Surrogate-model predictions for known or invented materials.

amorphous silicon hafnium oxynitride (Si₀.₉₅Hf₀.₀₅O₁.₅₈₁N₀.₂₇₉) by ML-r²SCAN+rVV10 (remark: a learned potential made the glass) → density 2.67 g/cm³
amorphous P₀.₆₅Al₀.₃₁Ba₀.₀₄O₂.₁₃ by ML-r²SCAN+rVV10 (remark: a learned potential made the glass) → density 2.59 g/cm³
amorphous Ti46Hf40Al14 oxide by ML-r²SCAN+rVV10 (remark: a learned potential made the glass) → density 6.27 g/cm³
amorphous Si23Sb4As8Se65 by ML-r²SCAN+rVV10 (remark: a learned potential made the glass) → density 3.65 g/cm³
amorphous As93Bi7 oxide by ML-r²SCAN+rVV10 (remark: a learned potential made the glass) → density 4.44 g/cm³
amorphous Zn13Si11S55Se21 by ML-r²SCAN+rVV10 (remark: a learned potential made the glass) → density 2.81 g/cm³
Co₀.₆₈Ta₀.₂Zr₀.₀₉Si₀.₀₃ glass by ML-DFT-r2SCAN (remark: a learned potential made the glass) → density 10.80 g/cm³
amorphous Zr₀.₇₅Te₀.₂₅Ox by ML-r²SCAN+rVV10 (remark: a learned potential made the glass) → density 5.42 g/cm³
amorphous Hf₀.₉₈Al₀.₀₂Ox by ML-r²SCAN+rVV10 (remark: a learned potential made the glass) → density 9.45 g/cm³
amorphous Al37La33Ti30 oxide by ML-r²SCAN+rVV10 (remark: a learned potential made the glass) → density 4.63 g/cm³
amorphous Ge₀.₃₃Te₀.₃In₀.₂₁S₀.₁₆ by ML-r²SCAN+rVV10 (remark: a learned potential made the glass) → density 5.35 g/cm³
amorphous TiSiOx (Ti:Si = 79:21) by ML-r²SCAN+rVV10 (remark: a learned potential made the glass) → density 3.49 g/cm³
amorphous Al₀.₅₆Lu₀.₄La₀.₀₄Ox by ML-r²SCAN+rVV10 (remark: a learned potential made the glass) → density 6.03 g/cm³
amorphous Zr₀.₆₁Ta₀.₂₁Sc₀.₁₈O₂.₀₂ by ML-r²SCAN+rVV10 (remark: a learned potential made the glass) → density 5.94 g/cm³
amorphous Sr34Si6Se60 by ML-r²SCAN+rVV10 (remark: a learned potential made the glass) → density 4.48 g/cm³
amorphous tungsten phosphorus oxynitride (W₀.₅₂P₀.₄₈O₁.₁₃₁N₁.₀₈₆) by ML-r²SCAN+rVV10 (remark: a learned potential made the glass) → density 6.17 g/cm³
amorphous Ni54Zr26P20 by ML-DFT-r2SCAN (remark: a learned potential made the glass) → density 7.43 g/cm³
amorphous Zr93Ge7 oxide by ML-r²SCAN+rVV10 (remark: a learned potential made the glass) → density 5.46 g/cm³
amorphous Ge29Zn13Se58 by ML-r²SCAN+rVV10 (remark: a learned potential made the glass) → density 4.54 g/cm³
Ta₀.₇₂Si₀.₂₅Ga₀.₀₃ glass by ML-DFT-r2SCAN (remark: a learned potential made the glass) → density 13.75 g/cm³
amorphous Si₀.₉₂S₀.₀₈ by ML-r²SCAN+rVV10 (remark: a learned potential made the glass) → density 3.23 g/cm³
Ti₀.₆₉Ta₀.₁₇Zr₀.₁₄ glass by ML-DFT-r2SCAN (remark: a learned potential made the glass) → density 6.94 g/cm³
amorphous Bi₀.₆₆Nb₀.₁₅Pb₀.₁₁Al₀.₀₈O₁.₅₉ by ML-r²SCAN+rVV10 (remark: a learned potential made the glass) → density 7.59 g/cm³
P₀.₃₆Sn₀.₃₄Nb₀.₃ glass by ML-r²SCAN+rVV10 (remark: a learned potential made the glass) → density 6.20 g/cm³
amorphous Se₀.₅₄Te₀.₄₆ by ML-r²SCAN+rVV10 (remark: a learned potential made the glass) → density 5.10 g/cm³
amorphous In₀.₆₇Ge₀.₁₉Ga₀.₁₄O₁.₅₉ by ML-r²SCAN+rVV10 (remark: a learned potential made the glass) → density 6.24 g/cm³
amorphous Hf₀.₅₇Ta₀.₂Ti₀.₁₄Zr₀.₀₉O₂.₁ by ML-r²SCAN+rVV10 (remark: a learned potential made the glass) → density 8.11 g/cm³
amorphous Ti23Te77 by ML-r²SCAN+rVV10 (remark: a learned potential made the glass) → density 5.33 g/cm³
amorphous Ge28Se34S38 by ML-r²SCAN+rVV10 (remark: a learned potential made the glass) → density 3.31 g/cm³
amorphous Zr₀.₄Hf₀.₃₅Lu₀.₂₅O₁.₈₈ by ML-r²SCAN+rVV10 (remark: a learned potential made the glass) → density 7.82 g/cm³
amorphous Si₀.₆₁Ca₀.₂₃Al₀.₁₆O₁.₆₉ by ML-r²SCAN+rVV10 (remark: a learned potential made the glass) → density 2.58 g/cm³
amorphous Zr₀.₆₂Ti₀.₂₅Hf₀.₁₃Ox by ML-r²SCAN+rVV10 (remark: a learned potential made the glass) → density 5.71 g/cm³